Within ML-DFT (r2SCAN), GeSi5As4 (space group #12) is found to have an electronic part of the relative permittivity at the r²SCAN level of 9.

Within ML-hybrid DFT (HSE06), SrHfNb2O8 (space group #5) is found to have an electronic contribution to the dielectric constant of 4.1.

Within ML-DFT (r2SCAN), C2Te2F6 (space group #14) is found to have an electronic part of the relative permittivity at the r²SCAN level of 3.2.

SbAsO4 (space group #2) was studied in ML-DFT (r2SCAN), where its electronic part of the relative permittivity at the r²SCAN level equals 4.0.

Within ML-r2SCAN0, Li3Zn2SbO6 (space group C2/m) is found to have an electronic contribution to the dielectric constant of 3.3.

Within ML-DFT (r2SCAN), Ca4MgS5 (space group #71) is found to have an electronic part of the relative permittivity at the r²SCAN level of 4.7.

SrSm2Fe2O7 (space group #139) was studied in ML-DFT (r2SCAN), where its electronic contribution to the dielectric constant equals 5.3.

nickel tantalate (NiTa2O6) (space group #14) was studied in ML-HSE06, on the structure from r2SCAN+U, where its electronic contribution to the dielectric constant equals 4.8.